| Compound | Symmetry | Case | Method | Heat-capacity-weighted mean anharmonic linewidth relative to frequency (%) |
|---|---|---|---|---|
| Cs₂SrNb₆ZnB₂O₂₁ | C2/c | at 300 K | ML-DFT-r2SCAN | 2.77 |
| Ba3GeS6 | R-3 | at 300 K | ML-DFT-r2SCAN | 4.19 |